crystal; space group; functional; E_surf [J/m^2]
Gd₂MoNd₃B₁₂(010) surface; #72; ML-r2SCAN meta-GGA; 1.72